Surrogate-model predictions

At the ML-estimated r²SCAN+rVV10 level, P6/mmm BaAg₅(112̄1) deposited on Cmcm CrB(021) shows a work of separation of 2.4 J/m².